Estimates for ideal, clean interfaces

Nb6C5 (110) covered by NiAl (111) by ML-r2SCAN+rVV10 -> work of separation 4.09 J/m²
Fm-3m LuS(100) on Pm-3m RuAl(110) by ML-r2SCAN+rVV10 -> work of separation 2.49 J/m²
Fd-3m LiZn(111) on F-43m AlP(111)A by ML-r2SCAN+rVV10 (remark: this method failed a lab check: work of separation) -> work of separation 1.47 J/m²
GaGeTe (0001) covered by CoSn (10-10) by ML-r2SCAN+rVV10 (remark: this method failed a lab check: work of separation) -> work of separation 0.75 J/m²